Estimates, from a fitted model

Columns: ML-estimated melting point T_m [K]; ML-estimated thermal conductivity κ [W/m·K]
Nd2NF3 1837 2.99
Rh5Mo 2084 46.9
RbTeCN 533 1.38
I2O7 465 5.6
ReSO (P-1) 1751 18.2
Rb3NdHI7 723 0.370
ScTl10As3Se2S9 715 0.324
La4Mn3P2O14 1845 2.29